ML-r2SCAN+rVV10 predicts that orthorhombic NiTeSn (Pnma, #62) has a crystal density of 8.05 g/cm³.